Estimates, from a fitted model

# ML-estimated highest optical phonon frequency [cm^-1]; ML-estimated Debye θ [K]; ML-estimated melting temperature [K]; ML-estimated volume per atom [Å^3]; ML-estimated heat of formation [eV per atom]
Ce2(TeO4)3 825 350 1500 14.01 -2.02
CaMg0.9Fe0.1SiO4 (No. 62) 964 620 1800 12.30 -3.28
ErGe2Ru2 (No. 164) 296 290 1900 17.26 -0.65
Cs3NbS8 501 160 960 30.2 -1.03
Sr2Fe0.1Ni0.9TeO6 (No. 12) 755 390 1800 12.33 -2.26
Na2Fe2B2O7 1271 500 1200 11.00 -2.18
Rb2Tl3PtCl7 275 130 690 30.3 -1.30
NaCoAs3H2O8 1665 330 780 12.54 -1.40
Ba3As6N8O6 1000 330 1200 15.66 -0.98
Ge0.65TePb0.35 150 170 820 29.6 -0.27
Yb0.1Sb1.9Te3 164 170 870 32.0 -0.18
Ba0.7Sr0.3SnF4 469 240 860 17.05 -3.23
NaPtC2 2090 280 1300 16.48 0.07
N0.96Se0.04 2296 130 140 17.79 0.39
CeO6 1160 260 670 15.42 -1.46
CoAl2S4 475 390 1500 18.24 -1.15